# Approximate values from a learned model for materials that may not exist (not simulated directly)

Cu$_{2}$ZnSiSe$_{2}$S$_{2}$ in I$\bar{4}$2m, No. 121 by ML-HSE06 (remark: without LO-TO splitting) => highest phonon wavenumber at q = 0 (without LO–TO splitting) 482 cm-1
Al$_{8}$Mg$_{9}$Te$_{3}$P$_{16}$ in P3m1, No. 156 by ML-r2SCANh (remark: without LO-TO splitting) => highest phonon wavenumber at q = 0 (without LO–TO splitting) 497 cm-1
HfZrCa$_{2}$Ge$_{2}$O$_{10}$ in P$\bar{1}$, No. 2 by ML-PBE0 (remark: without LO-TO splitting) => highest phonon wavenumber at q = 0 (without LO–TO splitting) 866 cm-1
Mg12Zn3NbTe16 in I-42m by ML-r2SCAN+rVV10 (remark: without LO-TO splitting) => highest phonon wavenumber at q = 0 (without LO–TO splitting) 293 cm-1
K$_{2}$TeO$_{4}$ in Pbcn, No. 60 by ML-r²SCAN (remark: without LO-TO splitting) => highest phonon wavenumber at q = 0 (without LO–TO splitting) 797 cm-1
Mn$_{2}$SiCl$_{4}$ in P$\bar{1}$, No. 2 by ML-r²SCAN (remark: without LO-TO splitting) => highest phonon wavenumber at q = 0 (without LO–TO splitting) 437 cm-1
Ag$_{2}$H$_{2}$P$_{2}$O$_{7}$ in Fddd, No. 70 by ML-r²SCAN (remark: without LO-TO splitting) => highest phonon wavenumber at q = 0 (without LO–TO splitting) 2531 cm-1
BiTiSbSe$_{3}$ in P4/mmm, No. 123 by ML-r²SCAN (remark: without LO-TO splitting) => highest phonon wavenumber at q = 0 (without LO–TO splitting) 241 cm-1
Al$_{5}$Sr$_{5}$Si in P$\bar{6}$m2, No. 187 by ML-r²SCAN (remark: without LO-TO splitting) => highest phonon wavenumber at q = 0 (without LO–TO splitting) 327 cm-1
Bi2Sn2O7 in Cc by ML-r²SCAN (remark: without LO-TO splitting) => highest phonon wavenumber at q = 0 (without LO–TO splitting) 731 cm-1
CdF2 in P42/mnm by ML-r2SCAN+U (remark: without LO-TO splitting) => highest phonon wavenumber at q = 0 (without LO–TO splitting) 454 cm-1
Cd$_{3}$ZnTe$_{4}$ in Amm2, No. 38 by ML-HSEsol (remark: without LO-TO splitting) => highest phonon wavenumber at q = 0 (without LO–TO splitting) 174 cm-1
Hf$_{7}$Ba$_{2}$O$_{16}$ in R$\bar{3}$, No. 148 by ML-r²SCAN (remark: without LO-TO splitting) => highest phonon wavenumber at q = 0 (without LO–TO splitting) 777 cm-1
FeAsP in P21/c by ML-r²SCAN (remark: without LO-TO splitting) => highest phonon wavenumber at q = 0 (without LO–TO splitting) 443 cm-1
NiCu$_{6}$Ca$_{2}$O$_{9}$ in Pmmn, No. 59 by ML-r2SCAN+U+rVV10 (remark: without LO-TO splitting) => highest phonon wavenumber at q = 0 (without LO–TO splitting) 650 cm-1
PuRa$_{3}$Se$_{7}$ in Imm2, No. 44 by ML-r2SCAN+rVV10 (remark: without LO-TO splitting) => highest phonon wavenumber at q = 0 (without LO–TO splitting) 246 cm-1
MnCu$_{2}$Ca$_{2}$O$_{2}$Se$_{2}$ in I4/mmm, No. 139 by ML-r²SCAN (remark: without LO-TO splitting) => highest phonon wavenumber at q = 0 (without LO–TO splitting) 502 cm-1
Al$_{4}$Sc$_{2}$Hf$_{6}$O$_{21}$ in Fd$\bar{3}$m, No. 227 by ML-r²SCAN (remark: without LO-TO splitting) => highest phonon wavenumber at q = 0 (without LO–TO splitting) 829 cm-1
ScCl·H$_{2}$O in Cmcm, No. 63 by ML-r²SCAN (remark: without LO-TO splitting) => highest phonon wavenumber at q = 0 (without LO–TO splitting) 3675 cm-1
RhTe$_{3}$ in Im$\bar{3}$, No. 204 by ML-r²SCAN (remark: without LO-TO splitting) => highest phonon wavenumber at q = 0 (without LO–TO splitting) 188 cm-1
MnScN2 in P-3m1 by ML-r²SCAN (remark: without LO-TO splitting) => highest phonon wavenumber at q = 0 (without LO–TO splitting) 630 cm-1
SrWF6 in P-1 by ML-r2SCAN+U (remark: without LO-TO splitting) => highest phonon wavenumber at q = 0 (without LO–TO splitting) 621 cm-1
Ga$_{7}$S$_{10}$ in R32, No. 155 by ML-r²SCAN (remark: without LO-TO splitting) => highest phonon wavenumber at q = 0 (without LO–TO splitting) 423 cm-1
V$_{2}$OCl$_{4}$ in P2$_{1}$/m, No. 11 by ML-r2SCAN+U (remark: without LO-TO splitting) => highest phonon wavenumber at q = 0 (without LO–TO splitting) 587 cm-1
SnCdCsBr$_{5}$ in P2$_{1}$/m, No. 11 by ML-r2SCAN+rVV10 (remark: without LO-TO splitting) => highest phonon wavenumber at q = 0 (without LO–TO splitting) 202 cm-1
Mg3Mn3CoO10 in Cmce by ML-r2SCAN+U (remark: without LO-TO splitting) => highest phonon wavenumber at q = 0 (without LO–TO splitting) 705 cm-1
Sr6La6Ir4S6O21 in P21/c by ML-r²SCAN (remark: without LO-TO splitting) => highest phonon wavenumber at q = 0 (without LO–TO splitting) 848 cm-1
Ga$_{4}$BiSb$_{5}$ in R3m, No. 160 by ML-r2SCAN+rVV10 (remark: without LO-TO splitting) => highest phonon wavenumber at q = 0 (without LO–TO splitting) 216 cm-1
Au$_{3}$PdCa$_{2}$ in Pmm2, No. 25 by ML-r²SCAN (remark: without LO-TO splitting) => highest phonon wavenumber at q = 0 (without LO–TO splitting) 205 cm-1
CaSe in Cmc2$_{1}$, No. 36 by ML-r2SCAN+rVV10 (remark: without LO-TO splitting) => highest phonon wavenumber at q = 0 (without LO–TO splitting) 216 cm-1
UBaRb$_{2}$Se$_{4}$ in P2/m, No. 10 by ML-r2SCAN+rVV10 (remark: without LO-TO splitting) => highest phonon wavenumber at q = 0 (without LO–TO splitting) 189 cm-1
BeMgS$_{2}$ in Pca2$_{1}$, No. 29 by ML-r2SCANh (remark: without LO-TO splitting) => highest phonon wavenumber at q = 0 (without LO–TO splitting) 565 cm-1